Surrogate-model predictions (not simulated directly):

| Compound | Space group | System | Functional | Ionization potential [eV] |
|---|---|---|---|---|
| Ag2CuVTe4 | P-42m | (0 0 1) surface plane, from the bulk band edges | ML-HSE06 | 4.48 |